formula & symmetry & functional & remark & result \\
\hline
rhombohedral RhMnLaCaO$_{6}$ & R3, No. 146 & ML-r2SCAN+U & - & elastic shear modulus 78 GPa \\
Ru2MnTl & Fm-3m & ML-GGA-PBEsol & - & room-temperature resistivity 46.0 micro-ohm cm \\
GaAs/In$_{0.5}$Ga$_{0.5}$As$_{0.8125}$P$_{0.1875}$ grown on InP(001) & - & ML-HSE06 + spin-orbit coupling & this method failed a lab check & conduction band offset E$_{c}$(second layer) − E$_{c}$(first layer) -0.12 eV \\
triclinic MoSrBa$_{2}$O$_{6}$ & P1, No. 1 & ML-r²SCAN & - & r2SCAN electronic dielectric constant 4.26 \\